Rough figures, taken from calculations and perturbed at random

Q: What does approximate HSE06 give for the 1NN complex of the Si-on-Al substitution with a vacancy left by a missing Al atom in zinc-blende AlAs (remark: Si_Al–v_Al can rearrange into a lower defect)?
A: The E_C − ε(0/-1) is 1.22 eV.